Approximate values from a learned model for possibly hypothetical materials

compound & symmetry & system & method & remark & result \\
\hline
a-As–Sb–Se (65 at.% As, 7 at.% Sb and 28 at.% Se) & - & - & ML-r2SCAN+D3 & a learned potential made the glass & formation energy per atom 0.05 eV/atom \\
Cr2TiSn & Fm-3m & (1 1 1) facet & ML-RPBE & - & ΔE_CO* (RPBE) -2.14 eV \\
NaCl-type ThSe(100)/cubic CaS(100) stack & - & - & ML-r2SCAN+rVV10 with HSE06 band edges & this method failed a lab check & n-type Schottky barrier height 0.29 eV \\
Na3Y3Hf6Al2Bi2O24 & P-1 & - & ML-r2SCAN0 & - & optical dielectric constant 3.70 \\